Machine-learning estimates for known or invented materials (not calculations):

| compound | symmetry | case | theory | remark | result |
|---|---|---|---|---|---|
| MnW₃As₆O₂₄ | R3 | - | ML-r2SCAN+U | - | average electron effective mass 2.41 mₑ |
| ScGeNbO6 | P21/c | (100) surface, from the bulk band edges | ML-r²SCAN | - | VBM depth below vacuum 8.18 eV |
| NaCl (100)/HoN (100) | - | - | ML-r2SCAN+rVV10 with HSE06 band edges | 4f levels left out | Ev(film) - Ev(substrate) -4.06 eV |
| amorphous ZrO₂/crystalline Hf₃TiC₄ interface | - | - | ML-r²SCAN | a learned potential made the glass | ideal work of separation with unrelaxed surfaces 2.12 J/m² |
| amorphous Nb₀.₅₉La₀.₄₁Ox | - | - | ML-r2SCAN+rVV10 | a learned potential made the glass | Young's modulus of elasticity 75 GPa |
| CaV2As2O10 | C2/m | - | ML-r2SCAN+U and HSE06 | - | static k value 12.6 |
| TaAgK₂Se₄ | Fddd | (010)-oriented surface, from the bulk band edges | ML-HSE06 | - | VBM depth below vacuum 5.76 eV |
| VLuO₄ | I4₁/amd | carbon on the oxygen site (C_O) | ML-HSE06 | further charges may be stable | (+/0) donor level above the valence band 2.92 eV |
| Co–Fe–Ta–Ga glass (52 at.% Co, 33 at.% Fe, 9 at.% Ta and 6 at.% Ga) | - | - | ML-r²SCAN | a learned potential made the glass | ρ 9.56 g/cm^3 |
| NaLa3Y4Mg30O41 | P4/mmm | (104) surface | ML-r²SCAN | - | VBM depth below vacuum 4.58 eV |
| PtSc₃O | Cmcm | - | ML-r²SCAN | - | elastic shear modulus 52 GPa |
| Al₂InCo | Cmcm | - | ML-r²SCAN | - | E_form -0.17 eV per atom |